Estimated by a model fitted to DFT

According to surrogate HSE, Ti migration by the interstitial mechanism in SiC (space group P63mc) (4H, charge +1) has a migration barrier of 2.98 eV.